Within ML-r2SCAN+U, Rb₄ZrUAg₂Br₁₂ (C2/c, #15) is found to have a ΔEf of -1.6 eV/atom.
Within ML-HSE06 hybrid DFT, a copper antisite on the nickel site (Cu_Ni) in CuNiSbS₃ (P2₁2₁2₁, #19) (remark: further charges may be stable) is found to have a charge-state transition level (0/−) referenced to the VBM of 1.0 eV.
Migration of the molybdenum vacancy in hexagonal close-packed molybdenum (path: the easiest) was studied in ML-r2SCAN on a learned potential's paths, where its migration energy equals 1.2 eV.
Within ML-r2SCAN meta-GGA, the (01-12) surface of CaAl2SiN4 (R-3m) is found to have a γ_surf of 1.4 J m⁻².